Estimates for ideal, clean interfaces

| compound | theory | remark | work of separation W_sep [J/m2] |
|---|---|---|---|
| TaSi2 (0001)/VB2 (10-11) interface | ML-r2SCAN+rVV10 | - | 3.7 |
| Pd3Sn (100)/Sr3V2O8 (01-12) interface | ML-r2SCAN+rVV10 | this method failed a lab check: work of separation | 0.86 |
| Cu(111) on BaF2(110) (fluorite structure) | ML-r2SCAN+rVV10 | this method failed a lab check: a work of adhesion's change between two substrates | 0.38 |
| Ta (100)/NiAl (110) interface | ML-r2SCAN+rVV10 | - | 3.68 |
| I4/mcm Ni2B(211) on Fm-3m CoSi2(110) | ML-r2SCAN+rVV10 | - | 4.15 |
| Pnnm NiSb2(101) on Fm-3m InTe(110) | ML-r2SCAN+rVV10 | - | 0.87 |
| VTc (110)/CaSe (100) interface | ML-r2SCAN+rVV10 | this method failed a lab check: work of separation | 1.31 |
| BeTe (100)/CeO2 (110) interface | ML-r2SCAN+rVV10 | - | 2 |
| Ni3Sn4 (20-1)/Ag2BaGeS4 (100) interface | ML-r2SCAN+rVV10 | this method failed a lab check: work of separation | 0.93 |
| SmRh (110)/FeAl6 (001) interface | ML-r2SCAN+rVV10 | - | 3.02 |
| cubic TaN (100)/Ba2PCl (10-14) interface | ML-r2SCAN+rVV10 | this method failed a lab check: work of separation | 0.92 |
| Ti (0001)/CuBS2 (101) interface | ML-r2SCAN+rVV10 | this method failed a lab check: work of separation | 2.99 |